Machine-learning estimates, not calculations

Crystal	Method	Work of separation per unit area [J/m2]
cubic LuN(100)/cubic LaN(100)	surrogate r2SCAN+rVV10	0.87
tetragonal La₂O₂Te(103)/cubic Mg₂Si(110)	surrogate r2SCAN+rVV10	1.12
orthorhombic Te₂SO₇(010)/cubic Na₃OCl(100)	surrogate r2SCAN+rVV10	0.58
trigonal CaZn₂As₂(0001)/orthorhombic V₂MoO₈(010)	surrogate r2SCAN+rVV10	1.07